Estimated by a model fitted to DFT

ML-estimated r2SCAN+rVV10 predicts that P63mc Ru7B3(0001) on R-3m Bi2Te2Se(0001) (remark: this method failed a lab check: work of separation) has a work of separation of 2.37 J/m².

ML-estimated r2SCAN+rVV10 gives Fm-3m Pt(100) on Pnnm OsSb2(010) (remark: this method failed a lab check: work of separation) a work of separation of 3.05 J/m².

ML-estimated r2SCAN+rVV10 gives orthorhombic SiS2 (010)/tetragonal CaHI (001) a work of separation of 0.24 J/m².

ML-estimated r2SCAN+rVV10 predicts that cubic NdSe (100)/cubic ScAuSn (100) (remark: this method failed a lab check: work of separation) has a work of separation of 1.33 J/m².

ML-estimated r2SCAN+rVV10 gives hexagonal AuSn (0001)/chalcopyrite AgAlTe2 (101) (remark: this method failed a lab check: work of separation) a work of separation of 1.06 J/m².

ML-estimated r2SCAN+rVV10 predicts that fcc Rh (110)/rhombohedral RbDyO2 (10-14) (remark: this method failed a lab check: work of separation) has a work of separation of 1.56 J/m².

ML-estimated r2SCAN+rVV10 gives trigonal Ta2C (0001)/bcc Ra (100) a work of separation of 1.4 J/m².

ML-estimated r2SCAN+rVV10 gives chalcopyrite-type CuPN2 (101)/tetragonal BiOI (001) a work of separation of 0.42 J/m².